Machine-learning estimates, not calculations

Calculations on Sb on Si's site next to Se on N's site in Si2N2O (space group Cmc21) with ML-predicted HSE yield a binding energy (positive if they attract) (Sb_Si(+1) + Se_N(+1) → Sb_Si–Se_N(+2)) of -0.9 eV.

With estimated HSE, we obtain for the complex formed by Ba on the Hf site and an O self-interstitial in baddeleyite-type hafnium oxide a binding energy (positive if they attract) (Ba_Hf(-2) + O_i(0) → Ba_Hf–O_i(-2)) of 0.97 eV.

Calculations on the complex formed by Ca on the Al site and Sn on the Al site in alpha-alumina with estimated HSE yield a binding energy (positive if they attract) (Fermi level at the valence band's top) of -0.28 eV.

With ML-predicted HSE, we obtain for the complex formed by B on the Si site and an interstitial Ni atom in 4H-silicon carbide a binding energy (positive if they attract) (B_Si(-1) + Ni_i(+1) → B_Si–Ni_i(0)) of 1.54 eV.

Calculations on As on Ga's site next to Mo on Ga's site in wurtzite GaN (space group P63mc) with ML-estimated HSE yield a binding energy (positive if they attract) (As_Ga(0) + Mo_Ga(+1) → As_Ga–Mo_Ga(+1)) of 0.59 eV.

Calculations on the complex formed by Hf on the Al site and Zr on the Al site in aluminum arsenide (AlAs) with ML-predicted HSE yield a binding energy (positive if they attract) (Hf_Al(+1) + Zr_Al(0) → Hf_Al–Zr_Al(+1)) of 0.2 eV.

Calculations on the complex formed by a substitutional Ag atom and an interstitial Mn atom in silicon (Si) with surrogate HSE yield a binding energy (positive if they attract) (Fermi level at the conduction band's bottom) of 1.82 eV.

Calculations on the complex formed by Ca on the Zr site and Cd on the Zr site in m-zirconia with ML-estimated HSE yield a binding energy (positive if they attract) (between neutral defects) of 0.9 eV.

With estimated HSE, we obtain for the complex formed by Ge on the Ga site and Se on the O site in beta-gallium oxide a binding energy (positive if they attract) (Ge_Ga(+1) + Se_O(+2) → Ge_Ga–Se_O(+3)) of -0.97 eV.

Calculations on the complex formed by La on the Si site and Ta on the Si site in β-silicon nitride (space group P6_3/m, No. 176) with ML-predicted HSE yield a binding energy (positive if they attract) (La_Si(-1) + Ta_Si(+1) → La_Si–Ta_Si(0)) of 0.88 eV.

With surrogate HSE, we obtain for the complex formed by Ba on the Ga site and Na on the Ga site in gallium arsenide (GaAs) a binding energy (positive if they attract) (Fermi level at the conduction band's bottom) of -0.29 eV.

Calculations on the complex formed by S on the O site and Sn on the Ge site in hexagonal germanium dioxide with estimated HSE yield a binding energy (positive if they attract) (S_O(+2) + Sn_Ge(+1) → S_O–Sn_Ge(+3)) of 0.81 eV.

Calculations on the complex formed by Si on the Al site and an interstitial Na atom in rhombohedral lanthanum aluminate (space group R-3c, No. 167) with ML-predicted HSE yield a binding energy (positive if they attract) (Fermi level at mid-gap) of -0.02 eV.

With ML-estimated HSE, we obtain for the complex formed by F on the O site and Sr on the Si site in α-quartz silica (space group P3_221, No. 154) a binding energy (positive if they attract) (F_O(+1) + Sr_Si(+1) → F_O–Sr_Si(+2)) of 1.67 eV.

Calculations on Hf on In's site next to Sn on In's site in bixbyite In2O3 (space group Ia-3) with surrogate HSE yield a binding energy (positive if they attract) (Hf_In(+1) + Sn_In(+1) → Hf_In–Sn_In(+2)) of -0.34 eV.

With surrogate HSE, we obtain for the complex formed by a substitutional O atom and an interstitial Be atom in cubic diamond (carbon) a binding energy (positive if they attract) (O_C(+1) + Be_i(+1) → O_C–Be_i(+2)) of 0.72 eV.